Estimates for ideal, clean interfaces

We ran ML-estimated r²SCAN+rVV10 on La(111) in contact with anti-CdI2-structured Nb2C(0001) (remark: this method has passed no lab check, and failed one on pairs that react) and found that its work of separation is 3 J/m². We ran ML-estimated r²SCAN+rVV10 on a film of rhombohedral PtTe(0001) on orthorhombic Pt2Ge3(001) and found that its work of separation is 0.93 J/m².